CaGa₂O(BO₃)₂ (R-3c) by ML-r2SCAN meta-GGA → ΔHf -2.53 eV/atom
(113)-oriented Dy₉Zr₄MnCd₁₅Rh₃ surface (P4/mmm) by ML-r2SCAN meta-GGA → workfunction 3.63 eV
LaCuGa2 (C222) by ML-r2SCAN meta-GGA → predicted band-gap energy 0.00 eV
InₓAl₁₋ₓAs (x = 0.625)/ZnS₀.₂₅Se₀.₀₆₂₅Te₀.₆₈₇₅ heterojunction on InP(001) by ML-HSE06 + SOC (remark: this method failed a lab check) → band offset CBM(ZnS₀.₂₅Se₀.₀₆₂₅Te₀.₆₈₇₅) − CBM(In₀.₆₂₅Al₀.₃₇₅As) 0.59 eV
Se₂₀H₂₈N₂O₁₀ (P-1) by ML-HSE06 hybrid DFT → predicted band-gap energy 1.65 eV
Ca₃BiP (C2/c), bismuth on the phosphorus site by ML-DD-RSH-CAM (remark: further charges may be stable) → acceptor ionization energy (-/0) 1.62 eV
In₂O₃ (diindium trioxide) (C2/m), (101)-oriented surface, from the bulk band edges by ML-HSE06 hybrid DFT → ionization energy 7.66 eV
C₇H₇NO₃S (P-1) by ML-r²SCAN, quasi-harmonic to first order → mean linear thermal expansion coefficient at 300 K from r2SCAN 22.2 ×10⁻⁶ K⁻¹